Surrogate-model predictions

Nb2AlC (0001) (P63/mmc) on Na3Sb (10-10) (P63/mmc) by ML-estimated r2SCAN+rVV10 (remark: this method failed a lab check: work of separation) -> interfacial work of separation 1.3 J m-2
YGa2 (10-11) (P6/mmm) on Ti2AlC (0001) (P63/mmc) by ML-estimated r2SCAN+rVV10 -> interfacial work of separation 3.3 J m-2
NbC (100) (Fm-3m) on BeSe (100) (F-43m) by ML-estimated r2SCAN+rVV10 (remark: this method failed a lab check: work of separation) -> interfacial work of separation 1.2 J m-2
CaZnF4 (101) (I41/a) on Ge3N4 (10-10) (P31c) by ML-estimated r2SCAN+rVV10 -> interfacial work of separation 1.2 J m-2
Ru2B3 (10-12) (P63/mmc) on MnPd (110) (P4/mmm) by ML-estimated r2SCAN+rVV10 -> interfacial work of separation 3.7 J m-2
R-3m Bi(0001) on I41/amd YSi2(001) by ML-estimated r2SCAN+rVV10 -> interfacial work of separation 0.7 J m-2
Ta (100) (Im-3m) on Ti3AlN (110) (Pm-3m) by ML-estimated r2SCAN+rVV10 -> interfacial work of separation 4.6 J m-2
LaCu2 (10-11) (P6/mmm) on LaAsTe (001) (Pnma) by ML-estimated r2SCAN+rVV10 (remark: this method failed a lab check: work of separation) -> interfacial work of separation 1.4 J m-2
LuRh2 (100) (Fd-3m) on Cu (100) (Fm-3m) by ML-estimated r2SCAN+rVV10 -> interfacial work of separation 3.7 J m-2
MgPd (100) (Pm-3m) on CoF2 (110) (P42/mnm) by ML-estimated r2SCAN+rVV10 (remark: this method failed a lab check: work of separation) -> interfacial work of separation 1.6 J m-2
YSi2 (001) (I41/amd) on ScRh3 (100) (Pm-3m) by ML-estimated r2SCAN+rVV10 -> interfacial work of separation 6.1 J m-2
Pb (111)/MoO2 (010) (tugarinovite type) stack by ML-estimated r2SCAN+rVV10 (remark: this method has passed no lab check, and failed one on pairs that react) -> interfacial work of separation 0.5 J m-2
P42/mnm TaO2(100) on P63/mmc Ta2AlC(0001) by ML-estimated r2SCAN+rVV10 -> interfacial work of separation 3.1 J m-2
InTe (111) (Fm-3m) on LiGa (110) (Fd-3m) by ML-estimated r2SCAN+rVV10 -> interfacial work of separation 0.8 J m-2
Sn (110) (I41/amd) on Pm (0001) (P63/mmc) by ML-estimated r2SCAN+rVV10 -> interfacial work of separation 2.4 J m-2
Zr3GeO8 (103) (I-42m) on TlAgTe (001) (Pnma) by ML-estimated r2SCAN+rVV10 -> interfacial work of separation 0.9 J m-2
InTe (100) (Fm-3m) on GeTe (110) (Fm-3m) by ML-estimated r2SCAN+rVV10 (remark: this method failed a lab check: work of separation) -> interfacial work of separation 0.5 J m-2
Ti2N (111) (P42/mnm) on LiF (100) (Fm-3m) by ML-estimated r2SCAN+rVV10 (remark: this method failed a lab check: work of separation) -> interfacial work of separation 0.8 J m-2
AlAs (111)B (F-43m) on NiTiO3 (0001) (R-3) by ML-estimated r2SCAN+rVV10 -> interfacial work of separation 2 J m-2
Li(110) on PdSi(111) (MnP structure) by ML-estimated r2SCAN+rVV10 (remark: this method has passed no lab check, and failed one on pairs that react) -> interfacial work of separation 2.3 J m-2
K (110)/TiB (101) (FeB type) stack by ML-estimated r2SCAN+rVV10 (remark: this method has passed no lab check, and failed one on pairs that react) -> interfacial work of separation 1.1 J m-2
Ir(111) on LaScO3(100) (orthorhombic perovskite structure) by ML-estimated r2SCAN+rVV10 (remark: this method failed a lab check: a work of adhesion's change between two substrates) -> interfacial work of separation 1.6 J m-2
PtGe2 (010) (Pnnm) on CuAlSe2 (110) (I-42d) by ML-estimated r2SCAN+rVV10 (remark: this method failed a lab check: work of separation) -> interfacial work of separation 1.1 J m-2
Nb (110) (Im-3m) on Ag (111) (Fm-3m) by ML-estimated r2SCAN+rVV10 -> interfacial work of separation 2.9 J m-2
Ti3AlC2 (0001) (P63/mmc) on Fe (111) (Im-3m) by ML-estimated r2SCAN+rVV10 -> interfacial work of separation 4.2 J m-2
P63/mcm Zr5Al3C(10-10) on Pbcn FeAl3Si2(001) by ML-estimated r2SCAN+rVV10 -> interfacial work of separation 2.9 J m-2
Pm-3m LaCd(100) on Fdd2 Y3Ge5(001) by ML-estimated r2SCAN+rVV10 -> interfacial work of separation 2.4 J m-2
HfRu (110) (Pm-3m) on ZnS (110) (F-43m) by ML-estimated r2SCAN+rVV10 (remark: this method failed a lab check: work of separation) -> interfacial work of separation 2.3 J m-2
AgMg (110)/ZrO2 (110) (polar orthorhombic hafnia structure) stack by ML-estimated r2SCAN+rVV10 (remark: this method failed a lab check: a work of adhesion's change between two substrates) -> interfacial work of separation 1.3 J m-2
HgPo (110) (Fm-3m) on Hf (0001) (P63/mmc) by ML-estimated r2SCAN+rVV10 -> interfacial work of separation 2.8 J m-2
SrO2 (001) (I4/mmm) on FeSi (100) (P213) by ML-estimated r2SCAN+rVV10 -> interfacial work of separation 3 J m-2
CoSi2 (111) (Fm-3m) on Hf3AlN (001) (Cmcm) by ML-estimated r2SCAN+rVV10 -> interfacial work of separation 3.2 J m-2